{"formula": "Cs₂HgSnTe₄", "sg": "C2/c, monoclinic", "xc": "ML-r2SCAN+rVV10", "effective mass of holes [m₀]": 0.94}
{"formula": "SrCa₅Br₁₂", "sg": "C2/m, monoclinic", "xc": "ML-r2SCAN+rVV10", "effective mass of holes [m₀]": 2.01}
{"formula": "NaCa2Th2Ag3O8", "sg": "P2/m", "xc": "ML-r2SCAN+rVV10", "effective mass of holes [m₀]": 2.42}
{"formula": "sillenite Bi₁₂CoO₂₀", "xc": "ML-r2SCAN+U", "effective mass of holes [m₀]": 3.18}
{"formula": "MnTeO5", "sg": "P21/c", "xc": "ML-r2SCAN+U", "effective mass of holes [m₀]": 4.7}
{"formula": "Cs₃RbAu₂H₆", "sg": "P-3m1, trigonal", "xc": "ML-r2SCAN+rVV10", "effective mass of holes [m₀]": 1.01}
{"formula": "BSbS₃", "sg": "Pnma, orthorhombic", "xc": "ML-r2SCAN+rVV10", "effective mass of holes [m₀]": 1.29}
{"formula": "CsCd₂F₅", "sg": "Cmcm, orthorhombic", "xc": "ML-r2SCAN+rVV10", "effective mass of holes [m₀]": 2.70}
{"formula": "Ga₂HBr₂F₅", "sg": "Cc, monoclinic", "xc": "ML-r2SCAN+rVV10", "effective mass of holes [m₀]": 4.5}
{"formula": "Sb2As6Ir2S23", "sg": "P-1", "xc": "ML-r2SCAN+rVV10", "effective mass of holes [m₀]": 2.92}
{"formula": "Cd₃Fe₂Si₄Cl₂O₁₂", "sg": "I4/mmm, tetragonal", "xc": "ML-r2SCAN+U+rVV10", "effective mass of holes [m₀]": 20.3}
{"formula": "Y3Bi5O12", "sg": "P42nm", "xc": "ML-r2SCAN+U", "effective mass of holes [m₀]": 3.17}